Ag$_3$K$_7$O$_8$ (P1); ML-r2SCAN; bulk modulus B: 34.5 GPa
Ag$_5$NO$_4$F$_2$ (Amm2); ML-HSE06; high-frequency dielectric constant: 3.78
Mo$_3$O$_2$ (R$\bar{3}$m); ML-PBEsol+SOC; electron-phonon resistivity at 300 K: 30.8 μΩ cm
V$_8$Ti$_8$Sr$_7$BaO$_{40}$ (R$\bar{3}$m); ML-r2SCAN; shear modulus G: 118 GPa
a-As-Se-Ge (35 at.% Se and 29 at.% Ge, balance As); ML-r2SCAN (remark: a learned potential made the glass); static relative permittivity ε$_r$: 14.2
YRh$_2$–boron arsenide (110) interface; ML-r2SCAN; interfacial energy: 0.55 J m⁻²
Ga$_3$TeS$_2$Br$_2$Cl (Cmm2); ML-r²SCAN+rVV10; CBM effective mass: 0.40 mₑ
Tc$_4$TlRb$_2$CsTe$_{10}$ (R3), temperature: 300; ML-r²SCAN+rVV10; directionally averaged lattice thermal conductivity κ$_l$ at 300 K for a monoisotopic composition (Peierls–Boltzmann equation, r2SCAN): 0.265 W/m-K
In$_2$Te$_2$Se (I4$_1$md); ML-r²SCAN+rVV10, quasi-harmonic to first order; mean linear thermal expansion coefficient at 300 K from r2SCAN: 9.3 ppm/°C
NaTmS$_2$(10$\bar{1}$4)/zinc chromite (100) heterointerface; ML-r²SCAN+rVV10 with HSE06 band edges (remark: 4f levels left out); ΔE$_v$ (NaTmS$_2$ relative to ZnCr$_2$O$_4$): 0.85 eV
Ga$_2$SiSe (I$\bar{4}$2d), substitutional Zn on the Ga site, optimal growth conditions for forming the defect; ML-r²SCAN with HSE06 band edges (remark: further charges may be stable); defect formation energy with E$_F$ halfway between the VBM and CBM: 0.60 eV
amorphous Ge50Te15Se35; ML-r2SCAN (remark: a learned potential made the glass); static relative permittivity ε$_r$: 24.1
foordite Nb$_2$SnO$_6$; ML-r2SCAN (remark: without LO-TO splitting); highest Γ-point phonon frequency: 879 cm^-1
zirconium(0001) in contact with Mo-terminated trimolybdenum silicide (110); ML-r²SCAN+rVV10 (remark: this method failed a lab check); work of separation W$_{sep}$: 4.39 J m⁻²
CrAuGeS$_3$ (Cmcm), S monovacancy; ML-DD-RSH-CAM (remark: further charges may be stable); (0/-1) thermodynamic transition level above the valence band edge: 0.81 eV
Ga$_4$SiTe$_2$Se$_2$ (Pnma); ML-r²SCAN+rVV10; bulk modulus B: 33.8 GPa